# Properties predicted by machine learning for possibly hypothetical materials (not calculations)

Q: What does ML-r2SCAN with HSE06 band edges give for Ga vacancy in HoGa3N4 in P-43m (remark: further charges may be stable; 4f levels left out)?
A: The (0/1+) defect level above the top of the valence band is 1.33 eV.

Q: What does ML-r2SCAN meta-GGA give for a dilute Ni impurity in Cu?
A: The solution energy referenced to the solute's elemental chemical potential is 0.08 eV.

Task: estimate the ML-r2SCAN+rVV10 with HSE06 band edges result for the cubic Cu3TaS4(110)/cubic In2O3(110) interface.
Answer: valence-band edge of Cu3TaS4 above that of In2O3 1.79 eV

Q: What does ML-r2SCAN+rVV10 give for Si0.87Zr0.13O1.53N0.313 glass (remark: a learned potential made the glass)?
A: The Young's modulus (Y) is 91 GPa.

Task: estimate the ML-r2SCAN meta-GGA result for ordered CaGa2.5Al0.5 in I4/mmm, tetragonal.
Answer: K0 54 GPa

Task: estimate the ML-r2SCAN meta-GGA result for Zn3Ir on amorphous HfO2 with 2 O/nm² between them (remark: a learned potential made the glass; this method failed a lab check).
Answer: Φm,eff 4.28 eV

Task: estimate the ML-r2SCAN+rVV10 result for monolayer HfSe2 on a Cr(110) electrode.
Answer: work of separation without relaxation 1.88 J m-2

Task: estimate the ML-r2SCAN meta-GGA result for the (100) surface of AlGdSe3 in Pnma.
Answer: ionisation energy 5.95 eV

Task: estimate the ML-HSE06 + spin-orbit coupling result for the interface of In0.5625Al0.125Ga0.3125As with Al0.9375In0.0625As, (001) orientation, at the in-plane lattice constant of In0.25Al0.75As (remark: this method failed a lab check).
Answer: valence-band edge of In0.5625Al0.125Ga0.3125As above that of In0.0625Al0.9375As 0.48 eV

Q: What does ML-r2SCAN+rVV10 give for 55.5TiO2-27.2HfO2-12.6WO3-4.7Ta2O5 glass (mol%) (remark: a learned potential made the glass)?
A: The dens. is 6.13 g/cc.

Task: estimate the ML-r2SCAN meta-GGA result for RbCaSn2F10·2H2O in P1.
Answer: K0 22.1 GPa

Q: What does ML-r2SCAN and r2SCAN+rVV10 give for Rb2PbNpS4 in P2/m?
A: The ion-clamped dielectric constant is 5.76.

Task: estimate the ML model of the study of adsorption in HSE06 (starting from r2SCAN's structures) result for the (110) surface of Al3Ga5Se12 in Ia-3d.
Answer: NH3 adsorption energy (HSE06) -1.29 eV

Task: estimate the ML-r2SCAN+rVV10 result for Sc2V12Ga3Bi24P2 in Pmm2.
Answer: predicted E_gap 0.00 eV

Task: estimate the ML-r2SCAN+rVV10 result for a Zn(0001) coating on SrF2(110) (remark: this method failed a lab check).
Answer: work of separation 0.43 J m-2

Q: What does ML-r2SCAN+rVV10 give for an In(101) coating on SnO2(101) (remark: this method failed a lab check)?
A: The work of separation is 1.40 J m-2.

Task: estimate the ML-r2SCAN+rVV10 result for K8Ce3PuSe12 in Imm2, orthorhombic.
Answer: hole eff. mass 3.8 m₀

Q: What does ML-r2SCAN meta-GGA give for a (310)-oriented ZrV7 surface in P4/mmm, tetragonal?
A: The E_surf is 2.20 J m-2.

Q: What does ML-r2SCAN meta-GGA give for the (111) surface of Ag2Mg4ScAlS8 in Cmmm?
A: The E_surf is 0.59 J m-2.

Q: What does ML-r2SCAN+rVV10 give for monolayer PtTe2 on an As(01-12) electrode?
A: The work of separation without relaxation is 0.38 J m-2.

Q: What does ML-r2SCAN meta-GGA give for a-ZrO2 with a CoCa metal gate (remark: a learned potential made the glass; this method failed a lab check)?
A: The Φm,eff is 3.53 eV.

Task: estimate the ML-r2SCAN meta-GGA result for LaB6 on GaN(000-1).
Answer: interfacial energy γ 1.84 J m-2

Task: estimate the ML-r2SCAN+rVV10 with HSE06 band edges result for a Se-on-Sb antisite in Sb2TeSe2 in R3m, rhombohedral (under the most favorable growth conditions for the defect) (remark: further charges may be stable).
Answer: formation energy with the Fermi level at midgap 0.98 eV

Q: What does ML-r2SCAN+rVV10 give for cubic Fe(100) on top of hexagonal AlN(10-10) (remark: this method failed a lab check)?
A: The work of separation is 2.26 J m-2.

Q: What does ML-r2SCAN+rVV10 give for 38.9In2O3-61.1TiO2 glass (mol%) (remark: a learned potential made the glass)?
A: The dens. is 5.66 g/cc.

Q: What does ML-r2SCAN meta-GGA give for a (100)-oriented Ba2IrAgC surface in P4/mmm, tetragonal?
A: The work function φ is 2.33 eV.

Task: estimate the ML model of the study of a defect (r2SCAN+rVV10, against HSE06's band edges) result for a Dy-for-Mg substitution in Mg3RuI8 in P-3m1, trigonal (remark: further charges may be stable).
Answer: formation energy of the defect with the Fermi level at mid-gap, under growth conditions that favour it 1.23 eV

Q: What does ML-r2SCAN meta-GGA give for SrCuZn11 in C2/m, monoclinic?
A: The shear modulus G is 42.6 GPa.

Task: estimate the ML-r2SCAN meta-GGA result for As42W16Te29S13 glass (remark: a learned potential made the glass).
Answer: low-frequency dielectric constant 18.2

Task: estimate the ML-r2SCAN+U result for BaNi2F6 in P-31m, trigonal.
Answer: hole eff. mass 14.0 m₀

Task: estimate the ML-RPBE result for a (102)-oriented Ga4GeSb2S surface in I-42m, tetragonal.
Answer: H adsorption energy (RPBE) 0.13 eV

Q: What does ML-r2SCAN with HSE06 band edges give for Y3Au2 on top of Si(100), with segregated Sn (remark: this method failed a lab check)?
A: The φBn is 0.17 eV.